# Approximate values from a learned model for real and hypothetical materials (not simulated directly)

crystal; space group; system; method; remark; formation energy with Fermi level in mid gap [eV]
MgTi4O9; C2/m; Ti on O's site, in the growth that favours it most; ML-r²SCAN with HSE06 band edges; further charges may be stable; -1.4